Rough figures, taken from calculations and perturbed at random.

For the three-dimensional diffusion barrier (upper limit) for migration of the Zr(Al)–V(Al) pair in θ-Al2O3 (doubly negative), the approximate r2SCAN value is 4.0 eV.
With exchange and correlation described by approximate r2SCAN, the E_seg (from bulk Si) for substitutional Se on Ge or Si sites at the Ge/Si(110) interface (0.8·10¹⁴ at./cm²) is about -0.10 eV.
This section concerns an In0.6875Al0.3125As0.1875P0.8125/In0.125Al0.875As0.8125P0.1875 heterostructure, (001) orientation, at the in-plane lattice constant of GaAs, whose conduction band offset E_c(In0.125Al0.875As0.8125P0.1875) − E_c(In0.6875Al0.3125As0.1875P0.8125) in approximate HSE06+SOC is -0.03 eV.
At the approximate HSE06 level, the (+2/+1) CTL above the VBM for a vacancy of Ge next to a vacancy of O in rutile GeO2 (P42/mnm) (remark: v_Ge–v_O(+2) can rearrange into a lower defect; the host may rearrange around v_Ge–v_O(+2); a lower state of v_Ge–v_O(+2) may be missing; the host may rearrange around v_Ge–v_O(+1); v_Ge–v_O can rearrange into a lower defect) is 0.95 eV.
Result for B in place of Ge or Si at the interface of Si0.5Ge0.5 on Ge(001) (1.55×10¹⁴ per cm²) (remark: the alloy is an ordered stand-in), approximate r2SCAN level, relative energy (Si site in bulk-like Si0.5Ge0.5 vs. main interface site): 0.2 eV.
In the approximate r²SCAN+rVV10 with HSE06 band edges description of a vertical GeH/MoSSe heterostructure of monolayers, the conduction band offset E_c(GeH) − E_c(MoSSe) is about 0.59 eV.
What does approximate HSE06+SOC give for the valence band offset E_v(AlAs0.375Sb0.625) − E_v(GaSb) of AlAs0.375Sb0.625/GaSb on GaSb(001)? about -0.59 eV.
Modelling cadmium incorporated on aluminum, gallium or indium sites at the interface between In0.5Al0.5P and the In0.5Ga0.5P(001) substrate (1.55·10¹⁴ at./cm²) with approximate r2SCAN, one finds that the energy to transfer the dopant from the In0.5Ga0.5P interior to the interface is 0.02 eV.
In the case of Cu as an interstitial at the interface of AlN on GaN(0001) (2.85×10¹⁴ per cm²), the energy to transfer the dopant from the GaN interior to the interface from approximate r2SCAN is 0.24 eV.
The approximate HSE06 association energy (neutral pair from neutral constituents, > 0 is attractive) for the Ca–As complex (Ca(Ga)–As(N)) in wurtzite GaN (remark: As_N–Ca_Ga can rearrange into a lower defect) is about -0.16 eV.
The approximate r2SCAN result for the energy to transfer the dopant from the Si0.5Ge0.5 interior to the interface of substitutional Sn on Ge or Si sites at the Si0.5Ge0.5/Si(111) interface (0.65·10¹⁴ at./cm²) (remark: the alloy is an ordered stand-in) is -0.06 eV.
For the H–vacancy complex (H(i)–V(W)) in 2H-WSe2 (P63/mmc, #194) (remark: at or just beyond a band edge in HSE06), approximate HSE06 gives the (-2/-3) CTL above the VBM as 1.2 eV.
As for an InAs1−xPx (x = 0.4375)/InxAl1−xP (x = 0.6875) heterostructure, (001) orientation, at the in-plane lattice constant of InP, the conduction band offset E_c(In0.6875Al0.3125P) − E_c(InAs0.5625P0.4375) with approximate HSE06+SOC comes out at 0.66 eV.
Based on approximate HSE06, the association energy (Fermi energy at the valence band edge, > 0 is attractive) for the Sn–B complex (Sn(Ga)–B(Ga)) in wurtzite GaN (P63mc, #186) is estimated at 0.4 eV.
